Estimated by a model fitted to DFT

Calculations on Au(001) on a Ti5Si3(10−10) substrate with surrogate r2SCAN+rVV10 (remark: this method has passed no lab check, and failed one on pairs that react) yield a work of separation (WoS) of 3.2 J/m2.
With surrogate r2SCAN+rVV10, we obtain for a B13C2(01-15)/TaB2(0001) stack a work of interfacial separation of 4.6 J/m2.
With surrogate r2SCAN+rVV10, we obtain for a cubic GeTe(110)/MgH2(110) stack a work of interfacial separation of 0.4 J/m2.
Calculations on a BaMg2P2(10-11)/SrSe(100) stack with surrogate r2SCAN+rVV10 yield a work of interfacial separation of 0.8 J/m2.
With surrogate r2SCAN+rVV10, we obtain for a CoSi2(111)/SnS2(0001) stack (remark: this method failed a lab check: work of separation) a work of interfacial separation of 1.2 J/m2.
With surrogate r2SCAN+rVV10, we obtain for a ThGe(100)/CuAl(11-2) stack a work of interfacial separation of 2 J/m2.
With surrogate r2SCAN+rVV10, we obtain for a ZrB2(10-11)/Ir2Si(010) stack a work of interfacial separation of 4.2 J/m2.
With surrogate r2SCAN+rVV10, we obtain for Fm-3m CsF(100) on F-43m YPtSb(100) a work of interfacial separation of 0.6 J/m2.
With surrogate r2SCAN+rVV10, we obtain for Cmcm TaB(001) on Pm-3m NbO(100) a work of interfacial separation of 4.2 J/m2.
With surrogate r2SCAN+rVV10, we obtain for a WSi2(001)/body-centered cubic W(110) stack a work of interfacial separation of 4.8 J/m2.
Calculations on Fm-3m YB12(111) on P-3m1 MgO2H2(0001) with surrogate r2SCAN+rVV10 (remark: this method failed a lab check: work of separation) yield a work of interfacial separation of 0.4 J/m2.
Calculations on Fm-3m ScSe(100) on P-31m Ta2N(0001) with surrogate r2SCAN+rVV10 yield a work of interfacial separation of 2.4 J/m2.
With surrogate r2SCAN+rVV10, we obtain for Ce(001) on an AlN(10−10) substrate (remark: this method failed its lab check) a work of separation (WoS) of 2.2 J/m2.
Calculations on P42/n Zr3Si(100) on Fm-3m ScB12(100) with surrogate r2SCAN+rVV10 yield a work of interfacial separation of 4.8 J/m2.
With surrogate r2SCAN+rVV10, we obtain for a CaPtO3(010)/RbBr(100) stack a work of interfacial separation of 1.1 J/m2.
Calculations on P63/mmc Mg(10-11) on Fm-3m NdTe(100) with surrogate r2SCAN+rVV10 yield a work of interfacial separation of 0.9 J/m2.